Surrogate-model predictions

I4/mmm NbGa3(001) on Im-3m Fe(100) by estimated r2SCAN+rVV10 => work of separation 3.92 J/m²
Pm-3m RuAl(100) on P4/mmm MnIr(110) by estimated r2SCAN+rVV10 => work of separation 5.35 J/m²
C2/m BiSe2(10-1) on Fm-3m PbSe(100) by estimated r2SCAN+rVV10 => work of separation 0.51 J/m²
Pnma ZrPtGe(101) on Ibam Ti6Ge5(010) by estimated r2SCAN+rVV10 => work of separation 2.89 J/m²
Pm-3m TbHg(110) on Cmcm NbB(010) by estimated r2SCAN+rVV10 => work of separation 3.23 J/m²
I-42m Cu2HgGeS4(110) on P-4m2 InGaSb2(001) [zincblende (100)] by estimated r2SCAN+rVV10 => work of separation 0.98 J/m²
Cmcm NiB(111) on P42/mnm MoO2(100) by estimated r2SCAN+rVV10 => work of separation 1.01 J/m²
P-62m Pt2Ge(10-11) on Fm-3m Cu(111) by estimated r2SCAN+rVV10 => work of separation 3.07 J/m²
Pnma CoB(110) on Pm-3m RbMnF3(100) by estimated r2SCAN+rVV10 (remark: this method failed a lab check: work of separation) => work of separation 1.25 J/m²
P6222 NbGe2(10-11) on C2/m As2Te3(100) by estimated r2SCAN+rVV10 (remark: this method failed a lab check: work of separation) => work of separation 0.79 J/m²
I4/mcm Cr5B3(112) on Fm-3m Cu(100) by estimated r2SCAN+rVV10 => work of separation 3.73 J/m²
Cmcm InBr(010) on P42/mnm ZnF2(100) by estimated r2SCAN+rVV10 => work of separation 0.41 J/m²
Cmcm Zr3AlN(001) on Fm-3m PtIn2(111) by estimated r2SCAN+rVV10 => work of separation 2.22 J/m²
Fd-3m LaPt2(100) on Pca21 CoAsS(010) by estimated r2SCAN+rVV10 (remark: this method failed a lab check: work of separation) => work of separation 2.17 J/m²
CoAl(110) on CaWO4(001) (scheelite structure) by estimated r2SCAN+rVV10 (remark: this method failed a lab check: a work of adhesion's change between two substrates) => work of separation 0.64 J/m²
Fm-3m Pt(111) on I4/mcm W5Si3(100) by estimated r2SCAN+rVV10 => work of separation 4.29 J/m²